Q: What does ML-HSE06 give for O (P3<sub>1</sub>21)?
A: The estimated VBM–CBM gap is 4.49 eV.

Q: What does an ML model of a learned potential give for amorphous Si65Ta35 oxynitride with 8% N?
A: The density is 3.98 g/cm^3.

Q: What does ML-r2SCAN+rVV10 give for HfTeSe<sub>4</sub> in bilayer form (remark: this method failed a lab check)?
A: The energy per unit area required to separate the layers is 0.276 J m⁻².

Task: estimate the ML-r2SCAN+rVV10 with HSE06 band edges result for a film of tetragonal TiAl<sub>3</sub>(001) on trigonal La<sub>2</sub>O<sub>3</sub>(0001) (remark: this method failed a lab check).
Answer: E<sub>c</sub> − E<sub>F</sub> at the interface 1.25 eV

Q: What does ML-r2SCAN give for Sc<sub>5</sub>FeCo<sub>5</sub>Ni<sub>2</sub>Pt (Imm2)?
A: The shear modulus μ is 54 GPa.

Task: estimate the ML-r2SCAN+rVV10 result for amorphous Hf50Al45Sr5 oxide (remark: a learned potential made the glass).
Answer: density 6.85 g/cm^3

Q: What does ML-r2SCAN give for Pd2Si on β-Ga2O3(-201)?
A: The interface energy E<sub>int</sub> is 0.44 J m⁻².

Task: estimate the ML-r2SCAN+rVV10 result for amorphous Mg34Ge66 (remark: a learned potential made the glass).
Answer: density 4.34 g/cm^3

Task: estimate the ML-r2SCAN result for a neutral gallium monovacancy in HfGa<sub>3</sub> (Pm-3m) (under gallium-rich conditions).
Answer: formation energy -0.17 eV

Task: estimate the ML-r2SCAN+rVV10 result for a (001) slab of Ca<sub>2</sub>Se (I4/mmm).
Answer: electron work function 2.60 eV

Task: estimate the ML-r2SCAN result for YV6ZrO12 (R-3).
Answer: ρ(300 K) 147 micro-ohm cm

Task: estimate the ML-r2SCAN with HSE06 band edges result for a rhenium monovacancy in LiSr<sub>2</sub>ReN<sub>4</sub> (P2<sub>1</sub>/m) (remark: further charges may be stable).
Answer: (0/+) donor level above the valence band 2.48 eV